Compound, Space group, System, Method, Result
Cs5S4F, I4/mcm, -, ML-r2SCAN+rVV10, cohesive energy E_c 3.14 eV per atom
Y6CO2S3, C2/m, -, ML-r2SCAN, electronic DOS g(E_F) 0.301 per eV per atom
rhombohedral SnTe2Se3S3, R3, T/K = 300, ML-r2SCAN+rVV10, percent of heat-carrying phonon scattering due to four-phonon processes 7.5
Sr8Ca8Y7BeBi8O48, P1, -, ML-r2SCAN, mean atomic volume 14.3 A^3/atom
LiLaNbN3, C2/c, -, ML-r2SCAN, electron effective mass for density of states calculations 0.80 m₀
EuMn2CdSb2Br12, P2/m, -, ML-r2SCAN+U+rVV10, predicted E_g^SOC 0.87 eV
tetragonal Ba2Ca4Sn3Pd6, P-4m2, -, ML-r2SCAN, cohesive energy E_c 3.86 eV per atom
tetragonal Sc2YHf, P4/mmm, -, ML-r2SCAN, transverse sound velocity 2.32 km s⁻¹
rhombohedral OsCl3, R-3m, -, ML-r2SCAN+rVV10, valence-band separation E_v1 − E_v2 0.003 eV
ZnAu2F8, I-4, -, ML-r2SCAN shifted to the HSE06 gap, optical absorption coefficient for vertical transitions at a wavelength of 589 nm 0.0 per μm
rhombohedral Sn3Bi2As6, R3m, -, ML-r2SCAN+rVV10, density of states at the Fermi energy including spin-orbit interaction 0.136 per eV per atom
monoclinic HfZr4Ti3S16, C2/m, -, ML-r2SCAN+rVV10 and r2SCAN, averaged LO-phonon energy E_LO 34.7 meV
Zr(0001) on Nb2C(01−11) (anti-CdI2 structure), -, -, ML-r2SCAN+rVV10, interfacial distance 2.22 Å
Zr10Ti6Zn8IrPd2, P-31m, -, ML-r2SCAN, unscreened free-carrier plasma energy ħω_p 1.93 eV
monoclinic CuSi2VF11, C2/m, -, ML-r2SCAN+U shifted to the HSE06 gap, long-wavelength refractive-index anisotropy 0.028
monoclinic Zn3OF4, Cc, T/K = 300, ML-r2SCAN+U, median mean free path of heat-carrying phonons 20.8 nm
monoclinic SrAgPS3, P21/m, -, ML-r2SCAN+SOC, α (VB spin splitting) 0.0000 eV Å
tetragonal CuFe8Zn4, I4/mmm, -, ML-r2SCAN, modulus of hydrostatic compression 138 GPa
(201) monoclinic La2Lu4O9 surface, C2, -, ML-r2SCAN, predicted band gap at the surface 3.15 eV
fcc Ni (111)/hexagonal Ti2InN (10-10), -, -, ML-r2SCAN+rVV10, work function difference (Ni minus Ti2InN) 1.05 eV
H29C33N7Cl2O8, P1, -, ML-r2SCAN+rVV10, m_dh* 9.2 m₀
monoclinic Nb2O5, C2/m, -, ML-r2SCAN, zero-point energy correction 70.9 meV per atom
tetragonal Na2SrU2O7, P43, -, ML-r2SCAN+U shifted to the HSE06 gap, refractive index for 589 nm light polarised parallel to the c-axis 1.97
tetragonal Mg2SnAs2Se, I-4m2, -, ML-r2SCAN, m_dh* 1.50 m₀
SrPdIrSb2, P4/nmm, -, ML-r2SCAN, imaginary part of the interband dielectric function at 3 eV 6.20
orthorhombic Cu21Ge8Ru3, Imm2, -, ML-r2SCAN, density of states at the Fermi level 0.274 per eV per atom
tetragonal Al4N5, I4/m, -, ML-r2SCAN, imaginary part of the interband dielectric function at 3 eV 0.432
hexagonal AsZr4N2Co, P-6m2, -, ML-r2SCAN, Debye characteristic temperature 479 K
orthorhombic AgZnPSe4, Pna21, -, ML-r2SCAN, electron polaron binding energy E_p 18 meV
La3Mg3Ta9CdO31, P-1, at 300 K, ML-r2SCAN, median lifetime of the phonons responsible for heat conduction 9.8 ps
monoclinic Ca2ZnSbN, Cc, T/K = 300, ML-r2SCAN+rVV10, heat-capacity-weighted relative anharmonic linewidth (% of phonon frequency) 1.98
cubic CeNiBi, F-43m, -, ML-r2SCAN, real part of the dielectric function at 633 nm 10.5